Machine-learning estimates for real and hypothetical materials (not calculations):

1. ZnF2·6H2O (space group P321): ML-r2SCAN+rVV10 (remark: without LO-TO splitting) highest-frequency Γ mode without LO–TO splitting 3606 cm⁻¹
2. tetragonal CaO12P4Rb2 (space group #82): ML-r²SCAN (remark: without LO-TO splitting) highest-frequency Γ mode without LO–TO splitting 1251 cm⁻¹